# Neural-network predictions for possibly hypothetical materials

a-Ga₀.₂₈As₀.₁₂Sb₀.₆; ML-DFT-HSE06 (remark: a learned potential made the glass); estimated Eg (without band tails): 1.45 eV
PdCr₄V₅ [P4/mmm]; ML-DFT-r2SCAN; plasma frequency ωp: 3.77 eV
amorphous Ti43Ba33Si17Ge7 oxide; ML-r²SCAN+rVV10 (remark: a learned potential made the glass); ΔE_form: -3.20 eV per atom
crystalline Os3TiC4 on amorphous Al2O3 with 7 O/nm² between them; ML-DFT-r2SCAN (remark: a learned potential made the glass; this method failed a lab check); metal gate effective work function: 4.86 eV
MgCO3 [R-3], (0001) surface; ML-r²SCAN+rVV10; IP: 6.43 eV
Ta₄NiS₈(101̄0) slab [P6₃/mmc]; ML-r²SCAN+rVV10; surface energy σ: 1.39 J m⁻²
Be2BAsSeO [Cm], temperature: 300; ML-DFT-r2SCAN; r2SCAN-BTE orientationally averaged lattice thermal conductivity at 300 K in the isotopically pure limit: 58 W/m-K
PtScO(001) slab [P4/nmm]; ML-RPBE; H adsorption energy (RPBE): -0.43 eV
a-Si₀.₁₆Te₀.₅₁Se₀.₂₉S₀.₀₄; ML-r²SCAN+D3 (remark: a learned potential made the glass); estimated Eg (without band tails): 1.23 eV
KCaZn₂B₂O₆F [P3̄1c]; ML-DFT-r2SCAN; εs: 7.5
Ga₃RhTa₂ [P6₃/mmc]; ML-DFT-r2SCAN; formation energy: -0.43 eV per atom
ScGeTaN4 [P41], at 300 K; ML-DFT-r2SCAN; lattice thermal conductivity κ_pure of isotopically pure material: 9.8 W/m-K
magnesium tungsten oxide (MgWO₄) [P1̄], (111̄) face; ML-DFT-r2SCAN; surface energy σ: 0.52 J m⁻²
a-GeO2–Nb2O5 (78 mol% GeO2, 22 mol% Nb2O5); ML-r²SCAN with HSE06's shift (remark: a learned potential made the glass; this method failed a lab check); estimated Tauc gap: 4.72 eV
TiSi₂(010) (Cmcm) on monoclinic ZrO₂(111̄); ML-r²SCAN+rVV10 with HSE06 band edges (remark: this method failed a lab check); n-type SBH: 1.05 eV
NaBiGeS3 [P21/m], As on S's site, in the growth that favours it most; ML-r²SCAN with HSE06 band edges (remark: further charges may be stable); defect formation energy at mid-gap: 0.53 eV
W₃Sn₄Ti₃ZrLa [P1̄]; ML-DFT-r2SCAN; formation energy: -0.34 eV per atom
Ag4Cd4Se4BrCl3 [P1]; ML-r²SCAN+rVV10; K0: 37.1 GPa
Ca2CdSe3 [C2/m], neutral Se vacancy, Se-rich; ML-r²SCAN+rVV10; formation enthalpy: 3.69 eV
Cr₂AlC/SiGe(110); ML-r²SCAN with HSE06 band edges (remark: this method failed a lab check); n-type SBH: 0.59 eV
FeScSe3 [Pa-3]; ML-r²SCAN and r²SCAN+rVV10; εs: 26.7
ordered In₀.₇₅Ga₀.₂₅Sb [Pmn2₁]; ML-DFT-HSE06; formation energy: -0.21 eV per atom
Na₃Ga₃TeO₁₄As₂(101̄0) slab [P321]; ML-DFT-PBEsol; IP: 6.87 eV
amorphous Fe47Ni40P13 oxide; ML-r²SCAN with HSE06's shift (remark: a learned potential made the glass; this method failed a lab check); estimated Tauc gap: 3.98 eV